A fitted model's guesses for possibly hypothetical materials (not first-principles results).

Calculations on Sn and Ni on each other's sites in Ni2Sn (I4/mmm) (charge: 0) with ML-DFT (r2SCAN) yield an energy required to interchange two atoms on nearby lattice sites of 2.0 eV.